# Surrogate-model predictions for possibly hypothetical materials

When C11H15Br5O6 [P21] is calculated with ML-r2SCAN+rVV10, the estimated band gap is 4.1 eV. We ran ML-r2SCAN on the (110) surface of SrSiOF4 [Pbcm] and found that its surface energy is 0.5 J/m². We ran ML-r2SCAN on the (10-14) surface of RbLaO2 [R-3m] (from the bulk band edges) and found that its ionization potential is 3.8 eV. When the (101) surface of GaSn₂Bi₂Sb₂Au [P4/nmm] is calculated with ML-r2SCAN, the surface energy is 0.4 J/m². We ran ML-r2SCAN on Ge and Au on each other's sites in La3Au2Zn2Ge4 [Immm] (charge: 0) and found that its energy to exchange two nearby atoms is 0.1 eV. We ran ML-r2SCAN+rVV10 with HSE06 band edges on InSe monolayer/Rh(111) (remark: this method failed a lab check) and found that its electron barrier is 0.5 eV. We ran ML-r2SCAN+rVV10 on amorphous Fe66Na20Ti14 oxide (remark: a learned potential made the glass) and found that its density is 4.5 g/cm³. We ran ML-r2SCAN on Ba₂RhIrZn₆ [R3̄m] and found that its formation energy is -0.4 eV per atom.